ML-r2SCAN with HSE06 band edges gives the VZn3–AlN(10-10) interface (remark: this method failed a lab check) an Ec − EF at the interface of 2.80 eV.
ML-r2SCAN with HSE06 band edges gives the CaGe–6H-SiC(0001) interface (remark: this method failed a lab check) an Ec − EF at the interface of 0.62 eV.
ML-r2SCAN with HSE06 band edges gives the Er2Pt–InAlP2(110) interface (remark: this method failed a lab check; 4f levels left out) an Ec − EF at the interface of 0.86 eV.
ML-r2SCAN with HSE06 band edges gives TiNi2Ga on Si(001), with segregated Sn (remark: this method failed a lab check) an Ec − EF at the interface of 0.37 eV.
ML-r2SCAN with HSE06 band edges predicts that the AuGa–diamond(110) interface (remark: this method failed a lab check) has an Ec − EF at the interface of 4.19 eV.
ML-r2SCAN with HSE06 band edges predicts that VRh on SiGe(001) (remark: this method failed a lab check) has an Ec − EF at the interface of 0.70 eV.
ML-r2SCAN with HSE06 band edges gives the TiIr3–c-BN(001) interface (remark: this method failed a lab check) an Ec − EF at the interface of 3.70 eV.
ML-r2SCAN with HSE06 band edges gives the TaS2–CdZnTe2(110) interface (remark: this method failed a lab check) an Ec − EF at the interface of 0.92 eV.
ML-r2SCAN with HSE06 band edges gives the RhGa–CdSe(10-10) interface (remark: this method failed a lab check) an Ec − EF at the interface of 0.03 eV.
ML-r2SCAN with HSE06 band edges predicts that ZrOs on Si(001), with segregated Zr (remark: this method failed a lab check) has an Ec − EF at the interface of 0.25 eV.
ML-r2SCAN with HSE06 band edges gives the ScB2–CdS(0001) interface (remark: this method failed a lab check) an Ec − EF at the interface of -0.13 eV.
ML-r2SCAN with HSE06 band edges predicts that the YPt2–diamond(111) interface (remark: this method failed a lab check) has an Ec − EF at the interface of 4.12 eV.
ML-r2SCAN with HSE06 band edges predicts that the Sc5Pb3–CdZnTe2(001) interface (remark: this method failed a lab check) has an Ec − EF at the interface of 0.32 eV.
ML-r2SCAN with HSE06 band edges gives the LaSi–SiGe(110) interface (remark: this method failed a lab check) an Ec − EF at the interface of 0.68 eV.
ML-r2SCAN with HSE06 band edges gives the Ti2Ga–α-Ga2O3(0001) interface (remark: this method failed a lab check) an Ec − EF at the interface of 0.06 eV.
ML-r2SCAN with HSE06 band edges gives the CoSb–Ga2AsP(110) interface (remark: this method failed a lab check) an Ec − EF at the interface of 1.12 eV.